{"formula": "WO3", "sg": "Pna21", "case": "(110) surface, from the bulk band edges", "xc": "ML-DFT (r2SCAN)", "VBM depth below vacuum [eV]": 8.55}